Estimated by a model fitted to DFT

{"formula": "monoclinic HfO₂", "case": "F–Fe defect pair (F_O–Feᵢ)", "xc": "ML-predicted DFT-HSE06", "remark": "shallow levels aren't counted", "transition level ε(−1/−3) measured from the VBM [eV]": 5.69}
{"formula": "SiC", "sg": "P6₃mc, no. 186", "case": "vacancy-assisted diffusion of substitutional Mo on C sites, 4H, charge state +2", "xc": "ML-estimated DFT-HSE06", "migration barrier [eV]": 5.29}
{"formula": "anatase TiO2", "sg": "I41/amd", "case": "W on Ti's site next to interstitial Fe", "xc": "ML-estimated DFT-HSE06", "remark": "shallow levels aren't counted", "transition level ε(+4/+3) measured from the VBM [eV]": 2.22}
{"formula": "bixbyite In₂O₃", "case": "Cd–vacancy defect pair (Cd_In–V_O)", "xc": "ML-predicted DFT-HSE06", "pairing energy (Fermi level at the host's own trapped hole's level, positive means attraction) [eV]": 0.3}
{"formula": "w-AlN", "case": "Fe–Zr defect pair (Fe_Al–Zr_Al)", "xc": "surrogate DFT-HSE06", "remark": "shallow levels aren't counted", "transition level ε(−1/−2) measured from the VBM [eV]": 5.51}
{"formula": "ZrO2", "sg": "P42/nmc", "case": "C migration by the interstitial mechanism, tetragonal, charge +2", "xc": "estimated DFT-HSE06", "migration barrier [eV]": 1.41}
{"formula": "hexagonal BN", "case": "Cl–K defect pair (Cl_N–Kᵢ)", "xc": "ML-estimated DFT-HSE06", "pairing energy (neutral defects, positive means attraction) [eV]": 1.85}
{"formula": "cubic diamond (C)", "case": "Au–O defect pair (Au_C–O_C)", "xc": "ML-DFT-HSE06", "remark": "shallow levels aren't counted", "transition level ε(+1/0) measured from the VBM [eV]": 1.28}
{"formula": "c-Si", "case": "Zn–N defect pair (Zn_Si–Nᵢ)", "xc": "ML-predicted DFT-HSE06", "pairing energy (neutral defects, positive means attraction) [eV]": 1.73}
{"formula": "Si₂N₂O", "sg": "Cmc2₁, no. 36", "case": "migration of the B interstitial, orthorhombic, charge state 0", "xc": "ML-estimated DFT-r2SCAN", "migration barrier [eV]": 1.97}
{"formula": "rutile SnO2", "sg": "P42/mnm", "case": "Be on Sn's site next to In on Sn's site", "xc": "estimated DFT-HSE06", "remark": "shallow levels aren't counted", "donor ionization energy (+1/0) [eV]": 2.16}
{"formula": "zinc-blende InP", "sg": "F-43m", "case": "Sn on In's site next to Ti on In's site", "xc": "surrogate DFT-HSE06", "remark": "shallow levels aren't counted", "transition level ε(+2/+1) measured from the VBM [eV]": 0.77}